Within ML-r2SCAN, the (013) Ba2SrTe3 surface in Immm, orthorhombic is found to have an IP of 4.5 eV.